Estimated by a model fitted to DFT

ML-predicted r²SCAN+rVV10 gives Ir(001) on NbC(001) (rock salt structure) (remark: this method has passed no lab check, and failed one on pairs that react) an interface separation energy of 3.89 J/m².

ML-predicted r²SCAN+rVV10 gives P6/mmm TiB2(10-11) on P42/mnm Ti2N(210) a work of separation per unit area of 4.1 J/m².

ML-predicted r²SCAN+rVV10 gives hexagonal tantalum disilicide (0001) with a cubic silver(110) overlayer a work of separation per unit area of 2.3 J/m².

ML-predicted r²SCAN+rVV10 predicts that P-3m1 Ta2C(01-11) on C2 Ni5Ge3(110) has a work of separation per unit area of 3.57 J/m².

ML-predicted r²SCAN+rVV10 gives P63/mmc Ti(10-11) on P6/mmm NbAu2(10-10) a work of separation per unit area of 4.97 J/m².

ML-predicted r²SCAN+rVV10 predicts that the aluminum(001)/hafnium monosilicide (210) interface (remark: this method has passed no lab check, and failed one on pairs that react) has an interface separation energy of 2.33 J/m².

ML-predicted r²SCAN+rVV10 gives orthorhombic ScAlN2(100) [wurtzite (11-20)] with a rhombohedral RbLaS2(10-14) overlayer a work of separation per unit area of 0.87 J/m².

ML-predicted r²SCAN+rVV10 predicts that orthorhombic BaPdS2(110) with a hexagonal molybdenum phosphide (10-11) overlayer (remark: this method failed a lab check: work of separation) has a work of separation per unit area of 1.67 J/m².